Surrogate-model predictions

hexagonal ZnO (P6<sub>3</sub>mc), phosphorus interstitial migration, wurtzite, q = +1 by ML-estimated DFT-r2SCAN => migration barrier 1.35 eV
cubic C (Fd-3m), vacancy-mediated gallium diffusion on the carbon sublattice, diamond-cubic, q = -1 by surrogate DFT-r2SCAN => migration barrier 8.84 eV
wurtzite AlN (P63mc), Fe on Al's site next to Ga on Al's site by surrogate DFT-HSE06 => association energy for Fe<sub>Al</sub><sup>-</sup> + Ga<sub>Al</sub><sup>0</sup> -> (Fe<sub>Al</sub>-Ga<sub>Al</sub>)<sup>-</sup> (isolated defects minus complex) -0.01 eV
hexagonal Si<sub>3</sub>N<sub>4</sub> (P6<sub>3</sub>/m), gallium interstitial migration, β-phase, q = +3 by ML-predicted DFT-HSE06 => migration barrier 0.12 eV
monoclinic ZrO<sub>2</sub> (P2<sub>1</sub>/c), defect pair of a substitutional tellurium impurity at the oxygen site and a substitutional rhenium impurity at the zirconium site by ML-estimated DFT-HSE06 => association energy for Re<sub>Zr</sub><sup>+</sup> + Te<sub>O</sub><sup>0</sup> -> (Re<sub>Zr</sub>-Te<sub>O</sub>)<sup>+</sup> (isolated defects minus complex) 0.76 eV
monoclinic HfO<sub>2</sub> (P2<sub>1</sub>/c), defect pair of a substitutional tungsten impurity at the hafnium site and a substitutional molybdenum impurity at the hafnium site by estimated DFT-HSE06 (remark: shallow levels aren't counted) => (+/0) defect level above the top of the valence band 3.52 eV
anatase TiO<sub>2</sub>, defect pair of copper in an interstitial position and a substitutional chlorine impurity at the oxygen site by ML-predicted DFT-HSE06 (remark: shallow levels aren't counted) => (3+/2+) defect level above the top of the valence band 1.86 eV
bixbyite Sc<sub>2</sub>O<sub>3</sub>, defect pair of a substitutional zirconium impurity at the scandium site and a substitutional niobium impurity at the scandium site by surrogate DFT-HSE06 => association energy for Nb<sub>Sc</sub><sup>0</sup> + Zr<sub>Sc</sub><sup>-</sup> -> (Nb<sub>Sc</sub>-Zr<sub>Sc</sub>)<sup>-</sup> (isolated defects minus complex) 0.48 eV
h-BN (P63/mmc), vacancy of B next to interstitial K by ML-DFT-HSE06 => association energy for V<sub>B</sub><sup>-</sup> + K<sub>i</sub><sup>+</sup> -> (V<sub>B</sub>-K<sub>i</sub>)<sup>0</sup> (isolated defects minus complex) 3.18 eV
c-Si, defect pair of vanadium in an interstitial position and substitutional tellurium by estimated DFT-HSE06 (remark: shallow levels aren't counted) => (2+/+) defect level above the top of the valence band 0.3 eV
tetragonal SnO, defect pair of a substitutional copper impurity at the tin site and a substitutional carbon impurity at the oxygen site by estimated DFT-HSE06 => association energy for C<sub>O</sub><sup>4+</sup> + Cu<sub>Sn</sub><sup>+</sup> -> (C<sub>O</sub>-Cu<sub>Sn</sub>)<sup>5+</sup> (isolated defects minus complex) 2.07 eV
cubic Y2O3 (Ia-3), P on O's site next to a vacancy of Y by ML-predicted DFT-HSE06 => association energy for neutral defects (isolated defects minus complex) 6.68 eV
monoclinic Ga<sub>2</sub>O<sub>3</sub>, defect pair of manganese in an interstitial position and a substitutional chlorine impurity at the oxygen site by ML-DFT-HSE06 => association energy for Cl<sub>O</sub><sup>+</sup> + Mn<sub>i</sub><sup>0</sup> -> (Cl<sub>O</sub>-Mn<sub>i</sub>)<sup>+</sup> (isolated defects minus complex) -0.09 eV
θ-Al<sub>2</sub>O<sub>3</sub>, defect pair of an oxygen vacancy and a substitutional tin impurity at the aluminum site by ML-DFT-HSE06 (remark: shallow levels aren't counted) => (3+/+) defect level above the top of the valence band 1.86 eV
rutile SnO<sub>2</sub>, defect pair of a substitutional lutetium impurity at the tin site and a substitutional gallium impurity at the oxygen site by ML-DFT-HSE06 (remark: shallow levels aren't counted) => (4+/2+) defect level below the bottom of the conduction band 1.22 eV
zinc-blende GaAs (F-43m), Hf on Ga's site next to Mn on Ga's site by surrogate DFT-HSE06 (remark: shallow levels aren't counted) => (+/0) defect level above the top of the valence band 0.13 eV